Machine-learning estimates, not calculations

We ran surrogate r2SCAN+rVV10 on the MgSe(100) (Fm-3m)/BeTe(100) (F-43m) interface and found that its W_sep is 0.93 J/m2.